Ba4P2S (Cc), interstitial P / ML-HSE06 (remark: further charges may be stable) / charge-state transition level (+1/0) referenced to the VBM: 0.70 eV
IrAs3 (100) with a Ta2C (0001) overlayer / ML-r²SCAN+rVV10 with HSE06 band edges (remark: this method failed a lab check) / Schottky barrier height for electrons: 1.08 eV
Cl2 Fr1 K1 O8 (R-3m, rhombohedral) / ML-DD-r²SCANH / estimated E_g: 10.94 eV
Ca1 Pt3 Y2(30-31) (P6/mmm, hexagonal) / ML-r2SCAN / vacuum work function: 3.15 eV